Estimates for ideal, clean interfaces

Within ML-estimated r2SCAN+rVV10, P63/mmc AuSn(0001) on Fm-3m NbN(100) is found to have an interface separation energy of 1.4 J/m^2.
Hf(0001) on top of TiAl-terminated antiperovskite-structured Ti₃AlN(001) was studied in ML-estimated r2SCAN+rVV10 (remark: this method has passed no lab check, and failed one on pairs that react), where its work of interfacial separation per unit area equals 3.55 J/m^2.
fcc Rh(110) covered by tetragonal Ti₅Si₄(101) was studied in ML-estimated r2SCAN+rVV10, where its interface separation energy equals 5.51 J/m^2.
Within ML-estimated r2SCAN+rVV10, CsCl-type PrCd(100) covered by D022 NbGa₃(112) is found to have an interface separation energy of 2.47 J/m^2.
rock-salt PaAs(100) covered by C49 ZrSi₂(010) was studied in ML-estimated r2SCAN+rVV10, where its interface separation energy equals 2.34 J/m^2.
γ-AgI(110) covered by hexagonal Pd₂Ge(10-10) was studied in ML-estimated r2SCAN+rVV10 (remark: this method failed a lab check: work of separation), where its interface separation energy equals 1.1 J/m^2.
cubic ZrN(100) covered by cubic TaIr₃(100) was studied in ML-estimated r2SCAN+rVV10, where its interface separation energy equals 3.62 J/m^2.
L12 VRh₃(100) covered by orthorhombic CoB(110) was studied in ML-estimated r2SCAN+rVV10, where its interface separation energy equals 5.41 J/m^2.
Within ML-estimated r2SCAN+rVV10, orthorhombic BaGeO₃(001) covered by bcc W(100) (remark: this method failed a lab check: work of separation) is found to have an interface separation energy of 1.24 J/m^2.
R-3c Al2O3(01-12) on I41/a SrZnF4(101) was studied in ML-estimated r2SCAN+rVV10, where its interface separation energy equals 1.82 J/m^2.
Within ML-estimated r2SCAN+rVV10, fcc Ag(110) covered by hexagonal YCu₅(10-10) is found to have an interface separation energy of 2.38 J/m^2.
NiAs-type RhTe(10-11) covered by antifluorite Ir₂P(100) was studied in ML-estimated r2SCAN+rVV10, where its interface separation energy equals 3.24 J/m^2.
AlB2-type YSi₂(10-11) covered by hexagonal Ti(0001) was studied in ML-estimated r2SCAN+rVV10, where its interface separation energy equals 3.44 J/m^2.
P63/mmc Pt2Si3(10-10) on Pnma SrRuO3(010) was studied in ML-estimated r2SCAN+rVV10, where its interface separation energy equals 2.22 J/m^2.
tetragonal HfO₂(100) covered by TaN(10-11) (P-62m) was studied in ML-estimated r2SCAN+rVV10 (remark: this method failed a lab check: work of separation), where its interface separation energy equals 2.16 J/m^2.
cubic Co₂MnGa(110) covered by hexagonal Ru(0001) was studied in ML-estimated r2SCAN+rVV10, where its interface separation energy equals 4.93 J/m^2.